amorphous Sb-Y-P (36 at.% Y and 11 at.% P, balance Sb) was studied in ML-r²SCAN+rVV10 (remark: a learned potential made the glass), where its Young's modulus E equals 51.3 GPa.
amorphous P-Si-O (cation ratio P:Si = 56:44) was studied in ML-r²SCAN+rVV10 (remark: a learned potential made the glass), where its Young's modulus E equals 56 GPa.
Within ML-r²SCAN+rVV10, amorphous Si-As-Ga (27 at.% As and 8 at.% Ga, balance Si) (remark: a learned potential made the glass) is found to have a Young's modulus E of 81 GPa.
Within ML-r²SCAN+rVV10, amorphous Al25.9Hf16.6O28.8N28.8 (remark: a learned potential made the glass) is found to have a Young's modulus E of 174 GPa.